Estimated by a model fitted to DFT

Within ML-predicted HSE06, W on Hf's site next to a vacancy of Zr in HfZrO4 in Pc (an ordered alloy) (remark: shallow levels aren't counted) is found to have a (−5/−7) transition level above the valence band of 5.44 eV.

Within ML-HSE06, carbon replacing oxygen complexed with lutetium replacing zirconium (C_O–Lu_Zr) in m-ZrO2 (remark: shallow levels aren't counted) is found to have a (0/−3) transition level above the valence band of 3.34 eV.

Te on O's site next to interstitial O in monoclinic HfO2 in P21/c was studied in estimated HSE06 (remark: shallow levels aren't counted), where its (+2/0) transition level above the valence band equals 2.44 eV.

Chromium replacing silicon complexed with iron at an interstitial site (Cr_Si–Fe_i) in 4H-SiC was studied in surrogate HSE06 (remark: shallow levels aren't counted), where its (0/−1) acceptor level above the valence band equals 2.63 eV.

Within ML-estimated HSE06, Hf on La's site next to interstitial Co in hexagonal La2O3 in P-3m1 (remark: shallow levels aren't counted) is found to have a (+4/+3) transition level above the valence band of 1.44 eV.

Titanium replacing aluminum complexed with manganese at an interstitial site (Ti_Al–Mn_i) in alpha-Al2O3 was studied in estimated HSE06 (remark: shallow levels aren't counted), where its (−1/−2) double acceptor level above the valence band equals 7.72 eV.